β-Al1.5In0.5O3/β-Al1.25In0.25Ga0.5O3 on β-Al1.25In0.25Ga0.5O3(010)
functional: an ML model of a dielectric-dependent hybrid + SOC
remark: this method failed a lab check
band offset CBM(second layer) − CBM(first layer): -0.04 eV

InAlAs (75% In)/Al0.875Ga0.125As0.125Sb0.875 interface, pseudomorphic on GaSb(001)
functional: ML-HSE06 + SOC
remark: this method failed a lab check
band offset CBM(second layer) − CBM(first layer): 1.06 eV